LaMn₆As₄ (P6̄m2) / ML-r2SCAN / shear modulus: 46.2 GPa
C₃N₄ (I4̄3d), Al(C) / ML-HSE06 (remark: further charges may be stable) / (0/-1) charge transition level above the VBM: 1.97 eV